Q: What does ML-r2SCAN+rVV10 give for a neutral Se vacancy defect (VSe) in Ba2HgGeSe4 [No. 15] (Se-rich conditions)?
A: The ΔE_f is 1.80 eV.

Task: estimate the ML-r²SCAN result for the (1 1 2) face of PrFeSi [No. 129].
Answer: work function 3.26 eV

Q: What does ML-r2SCAN+rVV10 give for Fe3Cu21Se13 [Pnma]?
A: The shear modulus is 22.4 GPa.

Q: What does ML-r2SCAN+rVV10 give for Mg6BeCdTe8 [No. 2] (remark: without LO-TO splitting)?
A: The highest-frequency Γ mode without LO–TO splitting is 382 cm-1.

Task: estimate the ML-r²SCAN result for the (1 1 1) face of Ag13Ca3 [No. 38].
Answer: r2SCAN-calculated oxygen adsorption energy ΔE_O -0.37 eV

Task: estimate the ML-r²SCAN result for Ti2Ga on InAlP2(110).
Answer: interfacial energy per unit area (γ_int) 0.12 J m-2

Task: estimate the ML-r²SCAN result for the (0 1 2) face of TaCoAu2 [No. 59].
Answer: work function 4.81 eV

Task: estimate the ML-r²SCAN result for CsRb2ZrSc3O8 [No. 166].
Answer: hole effective mass m_p* 2.11 m_e